Calculated results with some random noise added

With approximate HSE06, we obtain for Li in place of one Mg atom beside Al in place of one Mg atom in rock-salt MgO a binding energy (positive if they attract) (Fermi level at the conduction band's bottom) of 0.53 eV.
With approximate HSE06, we obtain for a complex of an Al atom occupying a Zr site and a V_O vacancy in m-ZrO2 an energy lowering upon pairing, Al_Zr(-1) + v_O(+1) → Al_Zr–v_O(0) of 0.63 eV.
With approximate HSE06, we obtain for a missing P atom beside O at a P site in zinc-blende GaP (remark: O_P–v_P(-2) can rearrange into a lower defect; O_P–v_P can rearrange into a lower defect; v_P can rearrange into a lower defect) a complex binding energy, O_P(-1) + v_P(-1) → O_P–v_P(-2) of 0.83 eV.
With approximate HSE06, we obtain for Ge on Si's site next to Te on Si's site in silicon a binding energy at E_F = mid-gap of 0.2 eV.
With approximate HSE06, we obtain for a nearest-neighbor pair of an oxygen atom occupying a sulfur site and a chlorine atom occupying a sulfur site in bulk 2H-WS2 a binding energy (positive if they attract) (between neutral defects) of 0.14 eV.
Calculations on the nearest-neighbour pair of an extra F atom between lattice sites and one Sn atom in place of a host Si atom in alpha-quartz SiO2 (space group P3221) with approximate HSE06 (remark: Sn_Si–F_i(+1) can rearrange into a lower defect; Sn_Si–F_i can rearrange into a lower defect; the host may rearrange around Sn_Si–F_i(+1); F_i(+1) can rearrange into a lower defect; F_i can rearrange into a lower defect) yield a binding energy (attraction positive) for Sn_Si(0) + F_i(+1) → Sn_Si–F_i(+1) of 0.56 eV.
Calculations on Li on Ga's site next to interstitial F in wurtzite GaN (space group P63mc) with approximate HSE06 (remark: Li_Ga–F_i can rearrange into a lower defect; F_i can rearrange into a lower defect) yield a binding energy (positive if they attract) (Li_Ga(-1) + F_i(-1) → Li_Ga–F_i(-2)) of 0.46 eV.
With approximate HSE06, we obtain for Al on Y's site next to Ge on Y's site in cubic Y2O3 (space group Ia-3) (remark: the host may rearrange around Al_Y–Ge_Y(+3)) a complex binding energy for total charge +3 of 0.82 eV.